Surrogate-model predictions

## cubic HfC(100) covered by W(110) (Pm3̄n)
estimated r²SCAN+rVV10 results
work of separation: 3.6 J/m^2